Surrogate-model predictions

β-Ga2O3, Zn_Ga substitution next to interstitial Cl / estimated HSE06 (remark: shallow levels aren't counted) / transition level below conduction band (-1/-2): 0.15 eV
In2O3 (Ia-3), 0 state of the interstitial Sn atom, bixbyite / ML-estimated r2SCAN / rate-limiting migration barrier: 1.27 eV
cubic diamond (C), complex of Ag in place of one C atom and interstitial Li / ML-HSE06 (remark: shallow levels aren't counted) / ε(+1/0) referenced to the valence band edge: 0.72 eV
2H-WS2 (P63/mmc), substitutional Sn on the W site next to the B_W substitutional defect / ML-HSE06 / binding energy (positive if they attract) (B_W(-1) + Sn_W(-2) → B_W–Sn_W(-3)): -0.39 eV
sinoite (Si2N2O), Al_Si-Se_O complex / ML-estimated HSE06 / binding energy for Al_Si(-1) + Se_O(+1) → Al_Si–Se_O(0): 1.3 eV
Hf0.5Zr0.5O2 in hafnia's polar orthorhombic form, with Hf and Zr in alternate (001) planes, first-neighbour pair formed by N substituting for O and Zn occupying one Hf site / ML-estimated HSE06 / binding energy with pair and constituents neutral: 3.18 eV
o-HfO2 (Pca21), Lu_Hf-Co_i complex / surrogate HSE06 / fixed-charge binding energy for Lu_Hf(-1) + Co_i(-1) → Lu_Hf–Co_i(-2): 0.11 eV
ZB GaAs, nearest-neighbour pair of the Mo-on-Ga substitution and In on the Ga sublattice / ML-predicted HSE06 (remark: shallow levels aren't counted) / transition level above valence band (+2/+1): 0.2 eV